Predictions of a model fitted to DFT for possibly hypothetical materials

[ML-r2SCAN] amorphous SiO2/HfO2 with an oxide layer of 50% Gd and 50% W (remark: a learned potential made the glass; this method failed a lab check; the HfO2 is largely crystalline): threshold voltage shift = -0.251 V
[ML-r2SCAN with HSE06 band edges] monoclinic O5 Ta2 in C2/c, No. 15, substitutional Co on the Ta site (Co_Ta) (remark: further charges may be stable): acceptor ionization energy (0/-1) = 1.20 eV